Properties predicted by machine learning for materials that may not exist:

WZrSe2S2 (No. 187) by ML-r²SCAN+rVV10 shifted to the HSE06 gap -> refractive index at 589 nm (E ⊥ c) 4.13